Formula; Symmetry; Method; Shear modulus G [GPa]
Na4ThNp2N7; Pna21, #33; ML-r2SCAN; 37.3
Ru2Be3Ge; P4/mmm, #123; ML-r2SCAN; 89